* R-3 In6WO12(0001) on P-3m1 MgI2(0001): ML-r2SCAN+rVV10 with HSE06 band edges E$_{v}$(film) - E$_{v}$(substrate) -0.98 eV
* tetragonal Ca$_{2}$ZnN$_{2}$(001) on monoclinic Ga$_{2}$O$_{3}$(100): ML-r2SCAN+rVV10 with HSE06 band edges E$_{v}$(film) - E$_{v}$(substrate) 3.51 eV
* rhombohedral KLuS$_{2}$(0001) on tetragonal Cu$_{2}$HgGeS$_{4}$(110): ML-r2SCAN+rVV10 with HSE06 band edges E$_{v}$(film) - E$_{v}$(substrate) 0.60 eV
* hexagonal WS$_{2}$(0001) on cubic Si(110): ML-r2SCAN+rVV10 with HSE06 band edges E$_{v}$(film) - E$_{v}$(substrate) 0.00 eV
* I-42d AgGaTe2(103) on Pn-3m Cu2O(110), fit 2: ML-r2SCAN+rVV10 with HSE06 band edges E$_{v}$(film) - E$_{v}$(substrate) 0.37 eV
* R-3m NaYS2(10-14) on F-43m GaAs(110): ML-r2SCAN+rVV10 with HSE06 band edges E$_{v}$(film) - E$_{v}$(substrate) -1.77 eV
* monoclinic V$_{2}$O$_{5}$(001) on tetragonal AgAlS$_{2}$(101): ML-r2SCAN+rVV10 with HSE06 band edges E$_{v}$(film) - E$_{v}$(substrate) -2.05 eV
* monoclinic V$_{2}$O$_{5}$(001) on orthorhombic Ag$_{3}$AsS$_{4}$(010): ML-r2SCAN+rVV10 with HSE06 band edges E$_{v}$(film) - E$_{v}$(substrate) -2.10 eV
* rhombohedral KYS$_{2}$(10$\bar{1}$4) on rock-salt MgO(100): ML-r2SCAN+rVV10 with HSE06 band edges E$_{v}$(film) - E$_{v}$(substrate) 1.29 eV
* cubic GaAs(110) on tetragonal Ca$_{4}$Sb$_{2}$O(001): ML-r2SCAN+rVV10 with HSE06 band edges E$_{v}$(film) - E$_{v}$(substrate) -0.48 eV
* cubic antiperovskite K$_{3}$AuO(110) on monoclinic TaON(100): ML-r2SCAN+rVV10 with HSE06 band edges E$_{v}$(film) - E$_{v}$(substrate) 2.12 eV
* cubic CdS(110) on RbPbCl$_{3}$(100) [Pm$\bar{3}$m]: ML-r2SCAN+rVV10 with HSE06 band edges E$_{v}$(film) - E$_{v}$(substrate) -0.81 eV